Approximate values from a learned model for known or invented materials (not calculations):

Task: estimate the ML-r2SCAN+rVV10 result for an isolated Si solute atom in bismuth (#166).
Answer: heat of solution from its element 1.23 eV

Q: What does ML-r²SCAN give for an isolated Ba solute atom in iridium (#225)?
A: The heat of solution from its element is 5.51 eV.